Surrogate-model predictions

ML-predicted HSE06 predicts that an interstitial Na atom adjacent to a single Se atom replacing Si in diamond cubic Si [Fd-3m] has a complex binding energy with E_F at mid-gap of 0.15 eV.